Every entry in this file is a machine-learned estimate of what the listed functional would return, not a calculated or measured result. Some random noise has been added.

Estimated defect-pair binding energy (all species neutral, positive for attraction) for the Co interstitial directly beside In on the Be sublattice in BeO (surrogate HSE06): 0.3 eV.
The surrogate HSE06 data give the pair binding energy (neutral charge states, negative if unbound) for substitutional Ta on the Ge site as a nearest neighbour of the Cu_Si substitutional defect in SiGe (F-43m) as 1.83 eV.
Within surrogate r2SCAN+rVV10, the relaxed work of separation (impurity left on the energetically preferred surface) for the W(110)/FeSi-type RhSi(001) stack with 0.92 ML of H between the layers (remark: this method has passed no lab check, and failed one on pairs that react) comes to 1.76 J/m2.
For the separation energy per unit area (after relaxation, impurity kept on the side that minimizes the energy) for Sn(100) bonded to β-YF3-type YF3(010) with 9.9 atoms of Cl per square nanometre in between (remark: this method failed a lab check: a work of adhesion's change between two substrates), the surrogate r2SCAN+rVV10 value is 0.3 J/m2.
Density functional theory with surrogate r2SCAN+rVV10 puts the relaxed interfacial work of separation for Pt(001) in contact with baddeleyite-type HfO2(-111) across an interface containing 7.6 atoms of O per square nanometre (remark: this method failed a lab check: a work of adhesion's change between two substrates) at 1.5 J/m².
If surrogate r2SCAN is used for the amorphous Tb2O3/Si(001) interface with the Zr interstitial (remark: an idealized interface; a learned potential made the glass), the resulting dopant segregation energy (best interface site relative to the semiconductor interior, negative if the interface is preferred) is about -2.8 eV.
The value we adopt for the surrogate r2SCAN best-site segregation energy of Fe at an interstitial site at the interface between La and Si(110) (remark: an idealized interface) is -2.6 eV.
If surrogate r2SCAN is used for an interface holding a sheet density of 6.3e14 O atoms per cm² between In(101) and C40-type NbSi2(0001) (remark: not checked against measurements), the resulting relaxed film-substrate work of separation is 0.65 J/m2.
Entry for the Rh(001)/PdCoO2(01-12) (delafossite structure) boundary decorated with 5.8 atoms/nm² of N (remark: this method has passed no lab check, and failed one on pairs that react): surrogate r2SCAN+rVV10 relaxed separation work (lower of the values for leaving the impurity on the film or on the substrate) = 1.39 J/m².
With exchange and correlation described by surrogate HSE06, the total vacancy-dopant binding energy for the SGe2V cluster in Si (Fd-3m) (remark: all defects neutral) is about 4.0 eV.
Q: What is the surrogate r2SCAN best-site segregation energy (interface minus semiconductor interior) for an interstitial Cl atom at the plane of contact between Ti2Cu3 (relaxed from COD 1525232) and Ge(001) (remark: an idealized interface)? A: -3.3 eV.
The short answer is that the surrogate HSE06 neutral-pair binding energy for a single Li atom replacing Si paired with an interstitial vanadium atom at nearest-neighbour distance in SiC (P63mc) is 5.83 eV.
For the Ni interstitial directly beside W on the Ge sublattice in SiGe (F-43m), we find the surrogate HSE06 neutral-state binding energy to be 2.35 eV.
Based on surrogate HSE06, the binding energy of the added interstitial for one Al atom in an interstitial position added to a vacancy decorated with three Mg on adjacent substitutional sites in Si (remark: all defects neutral) is estimated at 3.11 eV.
Turning to the K(110)/Ta-ended tungsten carbide-type TaN(0001) boundary decorated with a sheet density of 6.7e14 Cl atoms per cm² (remark: this method has passed no lab check, and failed one on pairs that react), the surrogate r2SCAN+rVV10 relaxed work of adhesion amounts to 0.7 J/m².
At the surrogate r2SCAN level, the interfacial work of separation for AgMg(110)/Si-ended Ti3SiC2(0001) (312 MAX structure) with 7.8 atoms/nm² of Mg between film and substrate (remark: not checked against measurements) is about 1.37 J/m².
Question: For Pt(001) bonded to PdCoO2(01-12) (delafossite structure) with Cr at an areal density of 4.4 nm^-2 in between (remark: this method has passed no lab check, and failed one on pairs that react), what is the relaxed work of separation in surrogate r2SCAN+rVV10? Answer: 2.58 J/m².
The relaxed interfacial work of separation for the interface between Cu(001) and TiSi-ended Mn5Si3-type Ti5Si3(10-11) containing an amount of O equivalent to 1/4 ML (remark: not checked against measurements), according to surrogate r2SCAN, is 2.1 J/m².
